Estimated by a model fitted to DFT

[surrogate r2SCAN+rVV10] Fm-3m ThN(110) on Pnnm CrB4(001): work of interfacial separation = 2.59 J/m²
[surrogate r2SCAN+rVV10] Pnnm Pd2B(010) on P212121 KAs(001) (remark: this method failed a lab check: work of separation): work of interfacial separation = 1.14 J/m²